Approximate values from a learned model for known or invented materials:

compound	symmetry	method	bulk elastic modulus [GPa]
LiVMoF6	P-31c	ML-r2SCAN+U	71